crystal  space group  system  theory  remark  result
Ag4Al3Sb2Te2Cl3  I-4m2  -  ML-DFT (r2SCAN)  -  optical dielectric constant calculated with r2SCAN 6.58
MnFeP2  Pnma  (210) surface  ML-DFT (r2SCAN)  -  ΔE_C* (r2SCAN) 2.86 eV
a-Zn21.2Ta11.5Si5.8O61.5  -  -  ML-r2SCAN+rVV10  a learned potential made the glass  per-atom formation energy -2.41 eV per atom
Na4TaNb2AsO12  R3  Na migration by the interstitial mechanism, charge: 1, path: the easiest  ML-HSE06 on a learned potential's paths  -  migration energy ΔE_m 0.52 eV
amorphous Pd69Nb27Ta4 oxide  -  -  ML-r2SCAN with HSE06's shift  a learned potential made the glass; this method failed a lab check  predicted Tauc gap 3.42 eV
Ti3AlC2 in contact with β-Ga2O3(-201)  -  -  ML-DFT (r2SCAN)  -  interfacial energy σ -4.01 J/m²
β-Al0.25In0.5Ga1.25O3/β-Al1.25In0.5Ga0.25O3, coherently strained to (001)-oriented β-Al0.75In0.5Ga0.75O3  -  -  an ML model of a dielectric-dependent hybrid + spin-orbit coupling  this method failed a lab check  valence-band offset (β-Al0.25In0.5Ga1.25O3 minus β-Al1.25In0.5Ga0.25O3) 0.32 eV
PtAlGe  Ima2  -  ML-DFT (r2SCAN)  -  G 36.9 GPa